Predictions of a model fitted to DFT for materials that may not exist (not simulated directly).

We ran ML-r²SCAN on Gd14Ni2As7WO40 (space group Cc, no. 9) (300 K) and found that its lattice thermal conductivity without isotope scattering is 2.5 W/mK.
We ran ML-r²SCAN on a-Al2O3 with a Pd3Sr overlayer (remark: a learned potential made the glass; this method failed a lab check) and found that its EWF is 3.9 eV.